Task: estimate the ML-DFT-r2SCAN result for SrGa2CuRe6As13 [P63/mmc].
Answer: shear modulus of elasticity 59 GPa

Task: estimate the ML-r2SCAN+rVV10 result for the CaGeN2 (10-14) surface [R-3m].
Answer: VBM depth below vacuum 3.8 eV

Q: What does ML-r2SCANh give for InNiO3 [R-3]?
A: The total (electronic + ionic) dielectric constant is 14.

Q: What does ML-HSEsol give for (NO2)2Sn4(NO3)(PO4)2(OH)F10 [P1]?
A: The formation energy per atom is -1.7 eV/atom.